Estimates from a network trained on simulations:

ML-r2SCANh run on TlYCdTe3 [Cmcm] finished: optical dielectric constant = 8.3
ML-r²SCAN run on Mg15 Ni1 Rh9 Y1 Zn2 [Cmcm] finished: unscreened plasma frequency = 3.55 eV
ML-r2SCAN with HSE06 band edges run on Al2S3 [I41/amd], Pd on S's site (remark: further charges may be stable) finished: (-/0) CTL above the VBM = 1.93 eV
ML-r²SCAN run on Y12ThSn2As6S5 [C2/m] finished: unscreened plasma frequency = 3.31 eV
ML-r²SCAN run on C2 Ru3 Si1 Sn1 W3 [R32] finished: estimated bandgap = 0.00 eV
ML-r2SCAN+rVV10 run on sodium pentasulfide (110)/InGaSb2(100) [zincblende (110)] (remark: this method failed a lab check) finished: work per unit area to separate the interface into two free surfaces = 0.37 J/m2
ML-HSE06 run on Sn(SO3)2 (tin(IV) sulfite) [P21/c] finished: optical dielectric constant = 2.94
ML-HSE06 run on B24 C4 Mg1 Mn1 [Imm2], (100) surface, from the bulk band edges finished: E_vac − E_VBM = 5.55 eV
ML-r2SCAN+rVV10 run on N2 P2 Se1 Te1 [P-3m1] finished: E_form = 0.08 eV atom⁻¹
ML-r2SCAN+rVV10 with HSE06 band edges run on tantalum diboride (0001) on an aluminum nitride (11-20) substrate (remark: this method failed a lab check) finished: n-type Schottky barrier height = 2.24 eV
ML-r2SCAN+rVV10 with HSE06 band edges run on SrMg2Bi2 [P-3m1], Mg on Sr's site, in the growth that favours it most (remark: further charges may be stable) finished: midgap formation energy = 0.35 eV
ML-r2SCAN+rVV10 with HSE06 band edges run on V3B4(001) on a tricalcium tungstate (001) substrate (remark: this method failed a lab check) finished: n-type Schottky barrier height = 0.60 eV